Compound & Space group & Case & Functional & Remark & Result \\
\hline
monoclinic Au$_2$In$_2$La & C2/m & - & ML-r2SCAN & - & elastic constant C$_{12}$ 62 GPa \\
trigonal GeYZn$_3$ & P-3m1 & - & ML-r2SCAN & - & imaginary part of the dielectric function at 633 nm 25.3 \\
triclinic InNbO$_2$Te$_2$Y$_4$ & P1 & - & ML-r2SCAN+rVV10 & - & minimum plasma energy ħω_p 0.87 eV \\
tetragonal AlGa$_8$Zr$_2$ & P4/mmm & - & ML-r2SCAN & - & ρλ figure of merit along the worst transport axis 15.4 ×10⁻¹⁶ Ω m² \\
tetragonal Al$_3$As$_2$CuSe$_2$ & P-4m2 & arsenic antisite on the selenium site, under the most favorable growth conditions for the defect & ML-r2SCAN with HSE06 band edges & further charges may be stable & defect formation energy at the valence band maximum (q = 0) 0.73 eV \\
trigonal CaCl$_6$MgPb & P-31c & - & ML-r2SCAN & - & in-plane (ab) hole effective mass 1.14 m_e \\
monoclinic Al$_8$Ba$_2$S$_{13}$ & Pm & - & ML-r2SCAN & - & conduction-band density-of-states effective mass 1.61 m_e \\
orthorhombic NiPd$_6$Sb & Immm & - & ML-r2SCAN & - & K 165 GPa \\
tetragonal LuNbO$_6$Sn & P4$_2$nm & - & ML-r2SCAN & - & intensity of the strongest infrared line 2783 km/mol \\
monoclinic double perovskite HoNbO$_6$Sr$_2$ & - & 300 K & ML-r2SCAN & - & C$_V$/V 2.42 MJ/(m³ K) \\
tetragonal Pt$_4$Zn$_3$Zr & P4/mmm & - & ML-r2SCAN & - & intensity reflection coefficient at 450 nm 52.0 % \\
monoclinic Ca$_{11}$Mn$_2$N$_{10}$ & Cm & - & ML-r2SCAN & - & Curie–Weiss temperature -4 K \\
trigonal S$_2$Se$_2$Te$_2$W$_3$ & P3m1 & - & ML-HSE06 & - & predicted band-gap energy (incl. SOC) 0.16 eV \\
orthorhombic AuCuRhY & Pmmm & - & ML-r2SCAN & - & average interband dielectric loss factor ε″ over the 800–2500 nm band 26.4 \\
orthorhombic BN$_2$O$_3$Tm$_3$ & Pnma & - & ML-r2SCAN & - & F$_{vib}$ including zero-point energy at 50 K 77.0 meV per atom \\
tetragonal Ga$_2$Ir$_4$MgRe & P4/mmm & - & ML-r2SCAN & - & energy of the lowest plasmon mode 20.6 eV \\
tetragonal BaGeSc & P4/nmm & - & ML-r2SCAN & - & average volume per atom 30.3 Å^3/atom \\
monoclinic CO$_5$Pb$_3$ & P2$_1$ & - & ML-r2SCAN & - & hole polaron stabilization energy 167 meV \\
tetragonal GaPd$_2$Sn$_3$ & I-42d & - & ML-r2SCAN & - & C$_{abs}$/V of a small sphere in water (400–700 nm) 12.6 μm²/μm³ \\
HgCdTe2 & P-4m2 & - & ML-r2SCAN+rVV10 & - & in-plane (ab) hole effective mass 0.51 m_e \\
rhombohedral FTe & R-3m & - & ML-r2SCAN+rVV10 & - & κ$_{min}$ 0.383 W/m·K \\
orthorhombic GeLuPt$_2$ & Pnma & - & ML-r2SCAN & - & intensity reflection coefficient at 633 nm 51.1 % \\
Cu2PdP & Cmcm & - & ML-r2SCAN & - & minimum unscreened plasma energy over polarizations 4.05 eV \\
orthorhombic AuPd$_{13}$VZn & Amm2 & - & ML-r2SCAN & - & atomization energy per atom 4.07 eV/atom \\